Machine-learning estimates, not calculations

Within ML-r2SCAN, Mn(i) in charge state +4 in ZrO2 [P42/nmc] (tetragonal) is found to have a migration barrier of 2.49 eV.
Within ML-estimated r2SCAN, the 0 state of Cu interstitial in SiC [P63mc] (4H) is found to have a migration energy of 0.89 eV.
Be migration by the vacancy mechanism in Si [Fd-3m] (diamond-cubic, on Si's site, paired with a vacancy of Si, charge 0) was studied in ML-predicted r2SCAN, where its migration enthalpy equals 1.74 eV.